SrRhPtSn2 (space group P4/nmm) | ML-r2SCAN | plasma frequency 4.14 eV
Zr7NbN8 (space group Fm-3m) | ML-r2SCAN | plasma frequency 7.00 eV